Approximate values from a learned model for real and hypothetical materials (not first-principles results).

When Na5Rb6S20Ta5Tl4 (space group No. 2) is calculated with ML-r2SCAN+rVV10, the hole effective mass m_h* is 4.8 mₑ. When Sb on Sn's site in CuTlSnSe4 (space group I-4) is calculated with ML-HSE06 (remark: further charges may be stable), the (+1/0) defect level above the top of the valence band is 0.74 eV.